Every entry in this file is a machine-learned estimate of what the listed functional would return, not a calculated or measured result. Some random noise has been added.

Note on the In (101)/rutile-type MgF2 (110) junction incorporating F at a coverage of 1.27 ML (remark: this method failed a lab check: a work of adhesion's change between two substrates): relaxed work of separation with estimated r²SCAN+rVV10 is 0.8 J/m^2.
For FeB-type TiSi (110) coated with Au (001), with 3.6e14 H atoms per square centimetre at the boundary (remark: not checked against measurements), we find the estimated r²SCAN relaxed interfacial work of separation to be 2.1 J/m^2.
Result for a layer of Pt (111) on a substrate of delafossite-type PdCoO2 (01-12) with Cl at an areal density of 10.6 nm^-2 sandwiched between them (remark: this method has passed no lab check, and failed one on pairs that react), estimated r²SCAN+rVV10 level, relaxed work of separation (cost per unit area of detaching the film, with the impurity on the more favourable face): 1.1 J/m^2.
Within the estimated r²SCAN+rVV10 approximation, the interfacial work of separation for the In (101)/HfO2 (-111) (baddeleyite type) boundary decorated with a sheet density of 6.9e14 S atoms per cm² (remark: this method failed a lab check: a work of adhesion's change between two substrates) takes the value 0.8 J/m^2.
This section concerns an overlayer of Cr (110) on rock salt-type ZrN (110) with 13.5 atoms of Cl per square nanometre at the buried interface (remark: this method has passed no lab check, and failed one on pairs that react), whose separation energy per unit area (after relaxation, impurity kept on the side that minimizes the energy) in estimated r²SCAN+rVV10 is 2.3 J/m^2.
With the estimated r²SCAN+rVV10 functional, the relaxed separation energy per unit area for Pt (001) in contact with lithium niobate-type LiNbO3 (11-20) across an interface containing 6.1 atoms of Zr per square nanometre (remark: this method failed a lab check: a work of adhesion's change between two substrates) works out to 2.17 J/m^2.
Going by estimated r²SCAN, the interfacial work of separation (both surfaces relaxed, impurity retained by the one that binds it more strongly) for a film of Al (111) on HfO2 (101) (tetragonal zirconia type) with 1.1e15 atoms/cm² of S at the interface (remark: not checked against measurements) should be about 0.9 J/m^2.
The estimated r²SCAN+rVV10 prediction for the relaxed work of adhesion of the TiN (001)-on-Zr-terminated aluminium diboride-type ZrB2 (0001) interface carrying B at a coverage of 0.14 ML (remark: this method has passed no lab check, and failed one on pairs that react) is 3.17 J/m^2.
For a system consisting of Ru (0001) in contact with X1 oxyorthosilicate-type La2SiO5 (-101) across an interface containing F at 2.8 atoms per nm² (remark: not checked against measurements), the estimated r²SCAN work of separation after relaxation is 1.3 J/m^2.
With estimated r²SCAN, the relaxed work of separation (impurity left on the energetically preferred surface) for the interface between Sn (100) and Ta-terminated aluminium diboride-type TaB2 (0001) containing 10.1 atoms of O per square nanometre (remark: not checked against measurements) is 0.0 J/m^2.
Estimated r²SCAN+rVV10 work of adhesion (energy per area to part the interface into relaxed surfaces, leaving the impurity where the energy is lower) for the Rh (001)/spinel-type ZnAl2O4 (001) interface after the addition of 0.44 ML of C (remark: this method failed a lab check: a work of adhesion's change between two substrates): 1.2 J/m^2.
Using estimated r²SCAN, we find that the relaxed work of separation for the W (110)/Sr-terminated cubic perovskite-type SrVO3 (001) junction incorporating B at a dose of 1.3e15 cm^-2 (remark: not checked against measurements) is about 1.18 J/m^2.
In the estimated r²SCAN description of an overlayer of Sn (100) on FeB-type TiSi (001) with Cl at 3/4 monolayer coverage at the buried interface (remark: not checked against measurements), the relaxed separation work (lower of the values for leaving the impurity on the film or on the substrate) is 0.09 J/m^2.
The value we adopt for the estimated r²SCAN relaxed interfacial work of separation of the Ni (111)/matlockite-type LaOBr (001) interface with S at an areal density of 7.0 nm^-2 (remark: not checked against measurements) is about 0.05 J/m^2.
The estimated r²SCAN+rVV10 number for the relaxed film-substrate work of separation of the Ir (111)/Si3N4 (0001) (α-silicon nitride type) interface after the addition of a sheet density of 3.9e14 B atoms per cm² (remark: this method failed its lab check) is 2.8 J/m^2.
With the estimated r²SCAN functional, the work of separation (relaxed separated slabs minus the joined interface, per unit area, with the impurity on its preferred side) for CoAl (110) on Ta-terminated TaN (10-11) (tungsten carbide type) with C at a dose of 1.1e15 cm^-2 between them (remark: not checked against measurements) works out to about 3.37 J/m^2.
The relaxed film-substrate work of separation obtained with estimated r²SCAN for Cd (0001)/litharge-type SnO (001) with H at 2/3 monolayer coverage between film and substrate (remark: not checked against measurements) is 0.3 J/m^2.
In the estimated r²SCAN+rVV10 description of an overlayer of W (110) on Si-terminated 312 MAX-type Ti3SiC2 (0001) with 1.1e15 atoms/cm² of F at the buried interface (remark: this method has passed no lab check, and failed one on pairs that react), the relaxed adhesion energy (work per area to split the interface, minimized over which surface keeps the impurity) is about 1.3 J/m^2.
